* GaGeS3 in C2/m: ML-r2SCAN+rVV10 vibrational contribution to the free energy at 298 K -3 meV/atom
* Mg5PtIn2 in I4/mmm: ML-r²SCAN small-sphere absorption in water over the 700–1350 nm range 2.11 μm²/μm³